Surrogate-model predictions

crystal, method, remark, W_sep [J/m^2]
ScPd₃(100) [Pm3̄m]/SrO(100) [Fm3̄m] interface, ML-estimated r2SCAN+rVV10, this method failed a lab check: work of separation, 1.09
Os(0001) on SrMoO4(112) (scheelite structure), ML-estimated r2SCAN+rVV10, this method failed a lab check: a work of adhesion's change between two substrates, 0.9